Estimates, from a fitted model

We study HgBe₂Se₃ (space group Cc), whose ML-estimated fundamental gap is 2.23 eV.
We study Tl₃Nb₂AsS₁₁, whose ML-estimated fundamental gap is 1.75 eV.
We study TbVS₄ (space group I4₁/amd), whose ML-estimated fundamental gap is 1.95 eV.
We study Cu0.04Na1.96ZnSi2S6, whose ML-estimated fundamental gap is 2.90 eV.